Estimates for ideal, clean interfaces

| crystal | theory | remark | result |
|---|---|---|---|
| Re(0001) on top of CoSi(110) (FeSi structure) | estimated r²SCAN+rVV10 | this method has passed no lab check, and failed one on pairs that react | interfacial cleavage energy 4.09 J m-2 |
| Fm-3m Al(110) on Pm-3n Mo3Ge(100) | estimated r²SCAN+rVV10 | - | work of separation (WoS) 3.94 J m-2 |